Learned estimates of DFT results for materials that may not exist

[ML-r²SCAN] TaGe3Pd6Ru2Pt2 (space group #1): energy of formation = -0.36 eV/atom